Surrogate-model predictions

crystal  functional  remark  work of separation [J/m²]
Fm-3m TaN(100) on R-3m CsICl2(01-12)  ML-estimated r2SCAN+rVV10  this method failed a lab check: work of separation  1.4
P63/mcm Hf5Ge3(10-10) on I-42d ZnGeP2(110)  ML-estimated r2SCAN+rVV10  this method failed a lab check: work of separation  2.97